Calculated results with some random noise added

m-HfO2, Ba_Hf substitutional defect in the first coordination shell of Nb at a site normally held by Hf; approximate HSE06 (remark: the host may rearrange around Ba_Hf–Nb_Hf(+2); a lower state of Ba_Hf–Nb_Hf(+2) may be missing; the host may rearrange around Ba_Hf–Nb_Hf(+1)); +2/+1 ionization level above the VBM: -0.12 eV